Machine-learning estimates, not calculations

Calculations on a SrIn2P2(10-10) (P6_3/mmc)/tin selenide (100) (Pnma) stack with ML-estimated r2SCAN+rVV10 yield an ideal work of separation of 0.43 J m⁻².
Calculations on a tantalum phosphide (001) (I4_1md)/gallium nitride (110) (F-43m) stack with ML-estimated r2SCAN+rVV10 (remark: this method failed a lab check: work of separation) yield an ideal work of separation of 3.68 J m⁻².
With ML-estimated r2SCAN+rVV10, we obtain for a platinum(110) (Fm-3m)/copper germanium selenide (010) (Cc) stack (remark: this method failed a lab check: work of separation) an ideal work of separation of 2.63 J m⁻².
Calculations on a PaAs2(001) (P4/nmm)/titanium(0001) (P6_3/mmc) stack with ML-estimated r2SCAN+rVV10 yield an ideal work of separation of 3.14 J m⁻².
With ML-estimated r2SCAN+rVV10, we obtain for a Co2MnGa(110) (Fm-3m)/PdCoO2(01-12) (R-3m) stack an ideal work of separation of 2.77 J m⁻².
With ML-estimated r2SCAN+rVV10, we obtain for P-31c Ti3O(0001) on P63/mmc MoTe2(0001) (remark: this method failed a lab check: work of separation) an ideal work of separation of 1.88 J m⁻².
Calculations on P63/mmc Cr2AlC(0001) on Pm-3m TiTc(111) with ML-estimated r2SCAN+rVV10 yield an ideal work of separation of 4.8 J m⁻².
With ML-estimated r2SCAN+rVV10, we obtain for an aluminum(001) coating on sodium chloride (001) (remark: this method failed a lab check: a work of adhesion's change between two substrates) an ideal work of separation of 0.27 J m⁻².